Rough figures, taken from calculations and perturbed at random

monoclinic HfO2, Nb_Hf-S_O pair by approximate HSE06 (remark: a level of Nb_Hf–S_O may be missing) => binding energy of the pair in charge state -1 1.12 eV
4H-SiC, S occupying one C site as a nearest neighbour of the C_i defect by approximate HSE06 (remark: S_C–C_i(0) has rearranged away from the named sites) => binding energy (positive if they attract) (S_C(+1) + C_i(-1) → S_C–C_i(0)) 2.8 eV